Estimates, from a fitted model

For each compound: ML-estimated fundamental gap [eV]; ML-estimated ΔH_f [eV per atom]; ML-estimated shear modulus [gigapascals]; ML-estimated Debye θ [K]
Sr2As2S5 = 2.25, -1.2, 18.1, 250
Zr0.16Ti0.84S3 = 1.11, -1.3, 26.7, 330
Lu2Mg2Ga2As2S11 = 2.35, -1.2, 24.1, 270
La2CN4 = 3.16, -1.2, 36.4, 320
In2Ag2GeO6 = 2.49, -1.4, 36.3, 300
Er0.1Gd1.9O3 = 5.44, -3.8, 60, 370
TlBi3S5 = 0.91, -0.36, 19.3, 180
Zn3Se4 = 1.83, -0.67, 23.5, 240
KIn3S5 = 2.41, -0.9, 17.7, 220
Mg0.54Mn0.46GeN2 = 2.83, -0.61, 82, 580
Eu3Sc4S9 = 1.61, -2.3, 39.1, 320
Zn0.95Hg0.05S = 3.22, -1.0, 31.5, 320
rhombohedral CsNaSe2 [R-3m] = 1.67, -1.1, 8.4, 160
Sm2MnPbO6 = 1.73, -2.7, 58, 340
Pb0.97Sr0.03MoO3 = 0.82, -1.7, 61, 360
Sr2SnS2Se2 = 2.19, -1.6, 18.7, 220
AgLaSe2 = 1.74, -1.5, 24.4, 210
ScNiAs [F-43m] = 0.38, -1.1, 72, 450
Ag0.4K1.6Ga2Se3S [C2] = 2.43, -1.0, 12.6, 190
In4TeSe7 = 1.63, -0.50, 14.1, 170
K2Mo6PbCl18 = 2.37, -1.3, 8.6, 170
GdAlSe3 = 2.29, -1.6, 24.5, 230
Cu0.95Ag0.05I = 2.98, -0.34, 13.9, 160
K2Y0.08La1.92Sb2S9 = 2.14, -1.3, 14.8, 220
GaP0.983Bi0.017 = 2.16, -0.50, 53, 430
Tl2Pd3Se4 = 0.90, -0.37, 14.3, 150
BaTi4Cu3B6O21 = 2.38, -2.7, 59, 550
monoclinic Sr2MoO3F4 [Cc] = 3.90, -3.2, 30.5, 330
Gd2GaLaO6 = 5.37, -3.4, 63, 390
InS2 = 1.97, -0.58, 23.4, 250
LaNdO3 [Pnma] = 5.12, -3.7, 60, 390
Y2MgCr2HgSe8 = 1.00, -1.2, 26.0, 220